Values estimated by a neural network for possibly hypothetical materials (not first-principles results):

[ML-r2SCAN] GaCa (space group Pm-3m), neutral Vac(Ga) defect, Ga-rich growth conditions: formation energy E_f = 0.87 eV
[ML-r2SCAN] ZnCaOSe (space group Pca2_1), neutral Vac(O) defect, O-rich growth conditions: formation energy E_f = 5.01 eV
[ML-r2SCAN] Sr2TbPm3Si18Os6 (space group Fmm2), neutral Vac(Tb) defect, Tb-rich growth conditions: formation energy E_f = 5.01 eV
[ML-r2SCAN] Ni2Ta4N (space group Fd-3m), neutral Vac(N) defect, N-rich growth conditions: formation energy E_f = 3.91 eV
[ML-r2SCAN] Sn3HfCe2YbSe12 (space group R3), neutral Vac(Se) defect, Se-rich growth conditions: formation energy E_f = 1.11 eV
[ML-r2SCAN+rVV10] Sn5Sr2Na15 (space group Pnma), neutral Vac(Sr) defect, Sr-rich growth conditions: formation energy E_f = 2.01 eV
[ML-r2SCAN] ZrCoIr2 (space group P4/mmm), neutral Co vacancy, Co-rich: formation energy E_f = 1.82 eV
[ML-r2SCAN] Ti2NbSi (space group Cmcm), neutral Ti vacancy, Ti-rich: formation energy E_f = 3.05 eV
[ML-r2SCAN] TaBiCaO5 (space group Pbca), neutral Vac(O) defect, O-rich growth conditions: formation energy E_f = 4.18 eV
[ML-r2SCAN+rVV10] SrN2H6I2 (space group C2/m), neutral Vac(I) defect, I-rich growth conditions: formation energy E_f = 3.49 eV
[ML-r2SCAN] Be7Mg2Ge3N6O6 (space group Pmc2_1), neutral Vac(Ge) defect, Ge-rich growth conditions: formation energy E_f = 6.40 eV
[ML-r2SCAN] Co4MnCr (space group C2/m), neutral Vac(Cr) defect, Cr-rich growth conditions: formation energy E_f = 1.77 eV
[ML-r2SCANh] ScVO4 (space group P2/c), neutral O vacancy, O-rich: formation energy E_f = 3.31 eV
[ML-r2SCAN] WTi6In2Si9 (space group P1), neutral Vac(Si) defect, Si-rich growth conditions: formation energy E_f = 1.24 eV
[ML-HSE06] TaRbTeO6 (space group P4_122), neutral Vac(O) defect, O-rich growth conditions: formation energy E_f = 2.43 eV
[ML-r2SCAN] Zr2MgN2 (space group P4/nmm), neutral Vac(Mg) defect, Mg-rich growth conditions: formation energy E_f = 1.08 eV
[ML-r2SCAN+rVV10] gallium(III) antimonide (space group P6_3mc), neutral Vac(Sb) defect, Sb-rich growth conditions: formation energy E_f = 3.02 eV
[ML-r2SCAN] Al3Ba2AuO8 (space group R-3m), neutral Vac(O) defect, O-rich growth conditions: formation energy E_f = 2.49 eV
[ML-r2SCAN] CuGeAsSe (space group R3m), neutral Se vacancy, Se-rich: formation energy E_f = 1.76 eV
[ML-r2SCAN+D4] HfLi2N2 (space group P-3m1), neutral Vac(N) defect, N-rich growth conditions: formation energy E_f = 4.73 eV
[ML-r2SCAN] AgB11O17 (space group P6_3/mmc), neutral Vac(O) defect, O-rich growth conditions: formation energy E_f = 5.67 eV
[ML-HSE06] NpNdCa2O6 (space group Pc), neutral Vac(O) defect, O-rich growth conditions: formation energy E_f = 5.15 eV
[ML-r2SCAN] TiGe (space group Pnma), neutral Ge vacancy, Ge-rich: formation energy E_f = 2.13 eV
[ML-r2SCAN] copper(II) orthovanadate (space group Cmce), neutral Va(Cu) defect, Cu-rich growth conditions: formation energy E_f = 3.22 eV
[ML-r2SCAN] Nb4O11 (space group P1), neutral Vac(O) defect, O-rich growth conditions: formation energy E_f = 1.28 eV
[ML-r2SCAN+rVV10] ordered Sn0.125Ge0.875Se (space group R3m), neutral Vac(Sn) defect, Sn-rich growth conditions: formation energy E_f = 0.44 eV
[ML-r2SCAN] AuMg2N (space group Cmcm), neutral Vac(N) defect, N-rich growth conditions: formation energy E_f = 1.72 eV
[ML-r2SCAN] Al15Cd9O32 (space group C2/m), neutral Vac(Al) defect, Al-rich growth conditions: formation energy E_f = 10.46 eV
[ML-r2SCAN] Y7Ge (space group P2_1/c), neutral Vac(Y) defect, Y-rich growth conditions: formation energy E_f = 1.56 eV
[ML-r2SCAN] K2CrS4 (space group Pnma), neutral S vacancy, S-rich: formation energy E_f = 1.41 eV
[ML-r2SCAN] Hf7Ba2O16 (space group R-3), neutral Vac(Ba) defect, Ba-rich growth conditions: formation energy E_f = 8.52 eV
[ML-r2SCAN] Ga4CO4 (space group Cmc2_1), neutral Vac(O) defect, O-rich growth conditions: formation energy E_f = 4.33 eV